| compound | space group | functional | elastic modulus c13 [GPa] |
|---|---|---|---|
| orthorhombic Sc2ZrCu | Cmcm, #63 | ML-r2SCAN | 59 |
| tetragonal YCoGa6 | I-4m2, #119 | ML-r2SCAN | 67 |
| tetragonal CaHf(AsO4)2 | I-4m2, #119 | ML-r2SCAN | 107 |
| Y5Bi3S | P63/mcm | ML-r2SCAN | 37 |
| tetragonal Nb2TeS8 | I422, #97 | ML-r2SCAN+rVV10 | 11 |
| triclinic HfY7 | P-1, #2 | ML-r2SCAN | 22 |
| Rb6WO6 | R-3 | ML-r2SCAN | 25 |
| tetragonal ScAsTe | P4/nmm, #129 | ML-r2SCAN | 39 |
| BaMnOS | Pbcm | ML-r2SCAN | 39 |
| orthorhombic Li2ZnSn2S6 | Fdd2, #43 | ML-r2SCAN+rVV10 | 20 |
| tetragonal PtCrHfO6 | P4_2nm, #102 | ML-r2SCAN | 173 |
| SrNi2Pt3 | P6/mmm | ML-r2SCAN | 105 |